Formula	Space group	System	Method	Remark	Result
orthorhombic Ca2AgF6	No. 64	-	ML-r2SCAN meta-GGA	-	theoretical minimum κ_L 1.13 W/mK
tantalum strontium oxide glass (Sr/(Ta+Sr) = 0.38)	-	-	ML-r²SCAN+rVV10	a learned potential made the glass	average bond distance 2.247 angstrom
TaNb14Rh	P4/mmm	-	ML-r2SCAN meta-GGA	-	elastic constant C13 142 GPa
YCu2Zn3	P6/mmm	-	ML-r2SCAN meta-GGA	-	ω_p,max 6.29 eV
monoclinic CuCaO	No. 5	-	ML-r2SCAN meta-GGA	-	density of states at the Fermi level 0.122 per eV per atom
trigonal La3Ta8GeN5	No. 156	-	ML-r2SCAN meta-GGA	-	ω_p,max 3.03 eV
monoclinic La2Ru2Si2C	No. 14	-	ML-r2SCAN meta-GGA	-	bulk modulus B 101 GPa
Ca6Ni2Pd3Pb9O32	Cc	-	ML-r2SCAN meta-GGA	-	vibrational contribution to the free energy at 298 K 30 meV/atom
orthorhombic Sr3GaP3	No. 36	-	ML-r²SCAN+rVV10 and r²SCAN	-	m*_pol (electron) 0.48 m0
triclinic C19H16BrNO	No. 2	-	ML-r²SCAN+rVV10	-	electron density-of-states effective mass 6.5 m0
tetragonal V2MnPd	No. 123	-	ML-r2SCAN meta-GGA	-	Curie-Weiss temperature θ_CW -2101 K
Ba3AlZnIn2Pt3	P-6	-	ML-r2SCAN meta-GGA	-	smallest eigenvalue of the unscreened plasma frequency tensor 2.05 eV
monoclinic Sn7Ag3	No. 12	-	ML-r2SCAN meta-GGA	-	abs. cross section per particle volume (small sphere in water, 400–700 nm) 8.99 μm²/μm³
orthorhombic Cd4FeRuO8	No. 65	for T = 300 K	ML-r²SCAN+U	-	thermal diffusivity due to phonons 1.16 mm²/s
tetragonal NdNSi3	No. 107	-	ML-r2SCAN meta-GGA	-	density of electronic states at ε_F 0.266 per eV per atom
P63/mmc La(0001) on Fd-3m PrMg2(100)	-	-	ML-r²SCAN+rVV10	-	work function of La minus that of PrMg2 0.13 eV